These calculated values have been blurred a little, so none is exact

Formula & System & Method & Remark & -5/-6 charge-state transition energy above the VBM [eV] \\
\hline
ferroelectric orthorhombic HfO2 & substitutional Ta on the Hf site with the N_O substitutional defect as its nearest neighbour & approximate HSE06 & some electrons of N_O–Ta_Hf(-5) may be the host's own; N_O–Ta_Hf(-5) may not be converged; some electrons of N_O–Ta_Hf(-6) may be the host's own; N_O–Ta_Hf(-6) may not be converged & 5.65 \\